ML-RPBE predicts that the trigonal TiRu4Pt5(10-10) surface (P-3m1) has a DFT-RPBE adsorption energy E_ads of H of -0.52 eV. ML-RPBE predicts that the cubic MgNi2Hf(110) surface (Fm-3m) has a DFT-RPBE adsorption energy E_ads of Cl of -1.92 eV. ML-RPBE gives the trigonal Co2Rh(01-13) surface (P-3m1) a DFT-RPBE adsorption energy E_ads of H of -0.39 eV. ML-BEEF-vdW, on RPBE's structures predicts that the orthorhombic ZrOsH3(001) surface (Cmcm) has a ΔE_ads of O* (DFT, BEEF-vdW) of -0.85 eV. ML-r2SCAN predicts that the trigonal ordered Sr1.2Ca1.8InN3(01-12) surface (P-3m1) has an E_ads(O) from r2SCAN of -0.17 eV. ML-r2SCAN predicts that the monoclinic CrScC(100) surface (C2/m) has a CO adsorption energy using the regularized-restored SCAN (r²SCAN) functional of -2.69 eV. an ML model of the study of adsorption in HSE06 (starting from r2SCAN's structures) gives the tetragonal Hg2BiSb2N(103) surface (P-42m) a HSE06 adsorption energy of H of -0.27 eV. ML-RPBE gives the orthorhombic Ta2RuAu(100) surface (Pmma) a DFT-RPBE adsorption energy E_ads of O of -1.77 eV. ML-RPBE gives the orthorhombic TiV2O4(001) surface (Imma) a DFT-RPBE adsorption energy E_ads of H of -0.07 eV. ML-RPBE predicts that the hexagonal Pt3In2(0001) surface (P6_3/mmc) has a DFT-RPBE adsorption energy E_ads of H of -0.42 eV. an ML model of the study of adsorption in HSE06+D4 (starting from r2SCAN's structures) gives the cubic RhIr2S4(211) surface (Fd-3m) an oxygen adsorption energy E_ads at the HSE06-D4 level of 0.95 eV. an ML model of the study of adsorption in HSE06 (starting from r2SCAN's structures) predicts that the cubic Ta3Ga2C(110) surface (P4_132) has a HSE06 adsorption energy of O of -2.39 eV. an ML model of the study of adsorption in HSE06+D4 (starting from r2SCAN's structures) gives the cubic LaRuAsN(111) surface (Fm-3m) a HSE06-D4 adsorption energy of OH of -1.22 eV. ML-r2SCAN predicts that the monoclinic Cu3GeO4(20-1) surface (P2/m) has an E_ads(S) from r2SCAN of 0.31 eV. ML-r2SCAN gives the (10-11) surface of Os3Ru (P63/mmc) an E_ads(H) from r2SCAN of -0.80 eV. ML-RPBE predicts that the orthorhombic PaB(010) surface (Cmcm) has a DFT-RPBE adsorption energy E_ads of H of -0.57 eV. ML-RPBE predicts that the orthorhombic MoVNi(011) surface (Ima2) has a DFT-RPBE adsorption energy E_ads of N of -1.97 eV. an ML model of the study of adsorption in HSE06+D4 (starting from r2SCAN's structures) predicts that the orthorhombic strontium orthovanadate(001) surface (Cmcm) has a HSE06-D4 adsorption energy of OH of 1.90 eV. ML-RPBE gives the tetragonal Ti3Ge2(211) surface (P4/mbm) a DFT-RPBE adsorption energy E_ads of H of -1.03 eV. ML-RPBE predicts that the trigonal HgBiSb(0001) surface (P3m1) has a ΔE_ads(OH) at the RPBE level of 0.64 eV. an ML model of the study of adsorption in HSE06 (starting from r2SCAN's structures) gives the trigonal Rh2GaSi2(01-13) surface (P-3m1) an adsorption energy E_ads of HCOO calculated with the HSE06 hybrid functional of -1.58 eV. ML-RPBE gives the (001) surface of TaW2 (I4/mmm) a DFT-RPBE adsorption energy E_ads of N of -2.15 eV. an ML model of the study of adsorption in HSE06 (starting from r2SCAN+rVV10's structures) gives the monoclinic AgYS2(101) surface (C2/c) a HSE06 adsorption energy of O of 1.69 eV. ML-RPBE predicts that the (010) surface of BaCuN (C2/c) has a DFT-RPBE adsorption energy E_ads of H of -0.49 eV.